A fitted model's guesses for materials that may not exist (not simulated directly).

With ML-r2SCAN shifted to the HSE06 gap + SOC, we obtain for NaBiSe$_{2}$ (No. 166) a n at 589 nm of 4.2.
Calculations on SiH$_{4}$LiN$_{3}$ (No. 14) with ML-r2SCAN+rVV10 shifted to the HSE06 gap yield a n at 589 nm of 1.7.
Calculations on CsInBr$_{4}$ (No. 161) with ML-r2SCAN shifted to the HSE06 gap + SOC yield a n at 589 nm of 1.8.
Calculations on Be$_{2}$Ge$_{2}$Sb$_{3}$P (No. 5) with ML-r2SCAN shifted to the HSE06 gap yield a n at 589 nm of 4.4.
Calculations on AgHgPu$_{2}$O$_{8}$ (No. 6) with ML-r2SCAN shifted to the HSE06 gap yield a n at 589 nm of 3.1.
Calculations on Sr$_{2}$BeSb$_{2}$ (No. 62) with ML-r2SCAN+rVV10 shifted to the HSE06 gap yield a n at 589 nm of 3.9.
With ML-r2SCAN+U+rVV10 shifted to the HSE06 gap, we obtain for Cs3Rb6Na3Fe2Cl16 (Amm2) a n at 589 nm of 1.6.
Calculations on Nd$_{2}$ScBiO$_{6}$ (No. 225) with ML-r2SCAN shifted to the HSE06 gap yield a n at 589 nm of 2.3.